Machine-learning estimates, not calculations

compound, theory, interfacial work of separation [J m-2]
orthorhombic Ru5Si3(010) with a tetragonal NbAs(103) overlayer, surrogate r2SCAN+rVV10, 2.94